Estimates, from a fitted model

ML-estimated Young's modulus [gigapascals]:
Mn0.75Fe0.25 190
Ti0.92Nb0.08N 450
Ba0.42Ni4Sb9.9Sn2.1 110
Ba1.2Sr1.8In6H2O13 130
Al2Sr3 34
Co7V6Na4O24 110
Li5TlS4 41
TiBa0.066Ca0.264N0.58 200